formula  method  remark  result
Al0.5Ga0.5As0.125P0.875/AlxGa1−xP (x = 0.25) interface, pseudomorphic on In0.1875Al0.8125P(001)  ML-HSE06+SOC  this method failed a lab check  Ev(Al0.5Ga0.5As0.125P0.875) - Ev(Al0.25Ga0.75P) -0.11 eV
GaSb/Al0.3125Ga0.6875As0.625Sb0.375 interface, pseudomorphic on GaSb(001)  ML-HSE06+SOC  this method failed a lab check  Ev(GaSb) - Ev(Al0.3125Ga0.6875As0.625Sb0.375) 0.23 eV
In0.6875Al0.0625Ga0.25As/In0.5Al0.5As on InP(001)  ML-HSE06+SOC  this method failed a lab check  Ev(In0.6875Al0.0625Ga0.25As) - Ev(In0.5Al0.5As) 0.28 eV
AlxGa1−xN (x = 0.5)/In0.0625Al0.3125Ga0.625N interface, pseudomorphic on Al0.1875Ga0.8125N(10−10)  ML-HSE06+SOC  this method failed a lab check  Ev(Al0.5Ga0.5N) - Ev(In0.0625Al0.3125Ga0.625N) -0.20 eV
Si1−xGex (x = 0.59375)/Si1−xSnx (x = 0.5625) interface, pseudomorphic on Ge0.9Sn0.1(001)  ML-HSE06+SOC  this method failed a lab check  Ev(Si0.40625Ge0.59375) - Ev(Si0.4375Sn0.5625) -0.09 eV
InxAl1−xAs (x = 0.375)/In0.25Al0.75As0.5625Sb0.4375 interface, pseudomorphic on InAs0.4375P0.5625(001)  ML-HSE06+SOC  this method failed a lab check  Ev(In0.375Al0.625As) - Ev(In0.25Al0.75As0.5625Sb0.4375) -0.26 eV
ZnxCd1−xSe (x = 0.4375)/GaAs1−xSbx (x = 0.4375) interface, pseudomorphic on InP(001)  ML-HSE06+SOC  this method failed a lab check  Ev(Zn0.4375Cd0.5625Se) - Ev(GaAs0.5625Sb0.4375) -1.21 eV
Si1−xGex (x = 0.8125)/Si1−xGex (x = 0.75) interface, pseudomorphic on Si0.75Ge0.25(001)  ML-HSE06+SOC  this method failed a lab check  Ev(Si0.1875Ge0.8125) - Ev(Si0.25Ge0.75) 0.07 eV
InxGa1−xP (x = 0.4375)/InP interface, pseudomorphic on InP(001)  ML-HSE06+SOC  this method failed a lab check  Ev(In0.4375Ga0.5625P) - Ev(InP) 0.22 eV
InxAl1−xAs (x = 0.75)/AlP interface, pseudomorphic on In0.232Ga0.768As(001)  ML-HSE06+SOC  this method failed a lab check  Ev(In0.75Al0.25As) - Ev(AlP) 0.81 eV
AlxGa1−xSb (x = 0.375)/Zn0.3125Cd0.6875Se0.9375Te0.0625 interface, pseudomorphic on InAs0.5Sb0.5(001)  ML-HSE06+SOC  this method failed a lab check  Ev(Al0.375Ga0.625Sb) - Ev(Zn0.3125Cd0.6875Se0.9375Te0.0625) 1.03 eV
In0.125Ga0.875As0.3125Sb0.6875/HgxMg1−xSe (x = 0.1875) interface, pseudomorphic on InP(001)  ML-HSE06+SOC  this method failed a lab check  Ev(In0.125Ga0.875As0.3125Sb0.6875) - Ev(Hg0.1875Mg0.8125Se) 1.90 eV